Approximate values from a learned model for known or invented materials (not simulated directly).

* Ni2PdPt8 (space group C2/m): ML-r²SCAN ħω_p 4.2 eV
* GaVHfC (space group P6₃mc, #186): ML-r²SCAN ħω_p 3.2 eV
* PdCa₃Ge₃ (space group C2/m, #12): ML-r²SCAN ħω_p 2.8 eV
* Os₁₂Hf (space group Fm3̄m, #225): ML-r²SCAN ħω_p 5.3 eV
* FeZrSb (space group F4̄3m, #216): ML-r²SCAN ħω_p 3.0 eV
* RhMg (space group Fd3̄m, #227): ML-r²SCAN ħω_p 5.8 eV
* Cu₃Pd₂Sr₃ (space group C2/m, #12): ML-r²SCAN ħω_p 3.5 eV
* NiEr₂P₂ (space group P6₃/mmc, #194): ML-r²SCAN ħω_p (r²SCAN) 2.7 eV
* Sc5Re2C7 (space group I4/m): ML-r²SCAN ħω_p 2.6 eV
* Cr₂Ta₂Ce₆P₂N₄O (space group C2/m, #12): ML-r²SCAN ħω_p 1.4 eV
* Ti₃Nb₃As₄W₆ (space group Amm2, #38): ML-r²SCAN ħω_p 2.9 eV
* V3CrCu12 (space group Fmm2): ML-r²SCAN ħω_p 2.6 eV
* FeZnAlB₃ (space group C2/m, #12): ML-r2SCAN, from the Fermi surface mean free-carrier plasma frequency ωpl 2.5 eV
* RuCaB (space group P4/nmm, #129): ML-r²SCAN ħω_p (r²SCAN) 3.4 eV
* scandium diboride (space group P6/mmm, #191): ML-r²SCAN ħω_p 5.7 eV
* Zr₂Ti₄N₃Se₃ (space group C2/c, #15): ML-r²SCAN ħω_p 2.8 eV
* Pt₂Ga₆In₈Mg₉Sr₅ (space group R3̄m, #166): ML-r²SCAN ħω_p 3.2 eV
* Os₂PdO₆ (space group P321, #150): ML-r²SCAN ħω_p 1.3 eV
* Ca₅SrBa₅ (space group P6̄m2, #187): ML-r²SCAN ħω_p 1.2 eV
* CoGa₃Nb₃YC₂ (space group Fd3̄m, #227): ML-r2SCAN, from the Fermi surface mean free-carrier plasma frequency ωpl 1.9 eV
* InY₄Zr₃ (space group P4/mmm, #123): ML-r²SCAN ħω_p 2.8 eV
* Ru₂Y₅Te (space group I4/mcm, #140): ML-r²SCAN ħω_p 2.1 eV
* AlRuCrTi (space group P3̄m1, #164): ML-r²SCAN ħω_p 0.9 eV
* Pd₃Sr₂ (space group Cmce, #64): ML-r²SCAN ħω_p 2.7 eV
* Ti6Al27Zn9Cu2Ni3Ag (space group Pmm2): ML-r²SCAN ħω_p 3.0 eV
* NaZr6AlBi (space group P4/nmm): ML-r²SCAN ħω_p 2.7 eV
* Fe₂₆Cr₃Y₃B₄ (space group C2/m, #12): ML-r²SCAN ħω_p 2.2 eV
* Zn₂Ir₂CoCrTa₂ (space group P4̄m2, #115): ML-r²SCAN ħω_p 2.6 eV
* CuPtPdFe (space group P4mm, #99): ML-r²SCAN ħω_p 6.1 eV
* Sr₂CGa₂ (space group C2/m, #12): ML-r²SCAN ħω_p 2.8 eV
* ZnMg₄Ca (space group I4/m, #87): ML-r²SCAN ħω_p 5.0 eV
* Zr9Fe2P4 (space group P4/mbm): ML-r²SCAN ħω_p 2.0 eV